The (01-11) surface of RbLa2In2GaGe4 (P-3m1) was studied in ML-r2SCAN+rVV10, where its surface energy equals 0.68 J/m2.
MgCu₂Si₄B₂As₄ (I4/mmm, tetragonal) was studied in ML-HSE, where its estimated band gap equals 0.05 eV.
A dilute La solute in Ge (R-3m) was studied in ML-r2SCAN+rVV10, where its heat of solution from its element equals 0.60 eV.
Within ML-r2SCAN+rVV10 with HSE06 band edges, monolayer MoSSe (S side down) on NbS2 (remark: this method failed a lab check) is found to have an electron barrier of 1.55 eV.
the Ca₃Ge₂Bi₂ (131) surface (Cmmm, orthorhombic) was studied in ML-r2SCAN+rVV10, where its work function equals 3.64 eV.
amorphous 33.3Al₂O₃·34.7SiO₂·32MgO was studied in ML-r2SCAN+rVV10 (remark: a learned potential made the glass), where its formation energy equals -3.09 eV/atom.
Within ML-r2SCAN, quasi-harmonic to first order, Zn₂Fe₇Si₈RhAu (P6̄m2, hexagonal) is found to have a mean linear thermal expansion at 300 K by r2SCAN of 11.2 10⁻⁶/K.
a-SiO₂/a-HfO₂ (oxide layer: 50% Be + 50% Sm) was studied in ML-r²SCAN (remark: a learned potential made the glass; this method failed a lab check; the HfO2 is largely crystalline), where its threshold shift equals -0.268 V.
Within ML-r²SCAN, Ca5Ni2 (C2/c) is found to have a plasma frequency of 2.40 eV.
Within ML-HSE, GdZr₉TaTeO₂₄ (I4̄m2, tetragonal) is found to have an estimated band gap of 3.90 eV.
the Zn (101̄0)/1L-GaS junction was studied in ML-r2SCAN+rVV10, where its unrelaxed work of separation equals 0.31 J/m².
CsLiSnS₃ (Cmcm, orthorhombic) was studied in ML-HSE, where its estimated band gap equals 2.55 eV.
Within ML-HSE, the (100) surface of C4H6ICuN10 (P2/c) (from the bulk band edges) is found to have an ionization energy of 5.56 eV.
largely disordered RuY on an a-HfO₂ substrate was studied in ML-r²SCAN (remark: a learned potential made the glass), where its unrelaxed work of separation equals 4.09 J/m².
Within ML-r²SCAN, Zr₃MnPN (P3̄m1, trigonal) is found to have a plasma frequency of 2.07 eV.
Li and Al on each other's sites in Li₃Al₄AsS₆ (P2₁, monoclinic) (charge: 0) was studied in ML-r²SCAN, where its energy to exchange two nearby atoms equals 1.55 eV.